{"formula": "TiK3F7 (110) surface", "sg": "P4/mbm, tetragonal", "case": "from the bulk band edges", "xc": "ML-HSE", "ionization potential [eV]": 7.59}
{"formula": "CaNb2O21P6 (001) surface", "sg": "C2/m, monoclinic", "xc": "ML-r²SCAN", "ionization potential [eV]": 7.82}
{"formula": "PtCs4S", "sg": "P4/mmm, tetragonal", "case": "neutral sulfur vacancy, S-rich limit", "xc": "ML-r2SCAN+D4", "defect formation energy [eV]": 3.97}
{"formula": "TlLiNaF5", "sg": "C2/c, monoclinic", "xc": "ML-r²SCAN", "hole mass [m_e]": 7.6}